As3La2Rh4Sb (space group P-4m2, #115) by ML-hybrid DFT (HSE06) -> predicted E_g 0.00 eV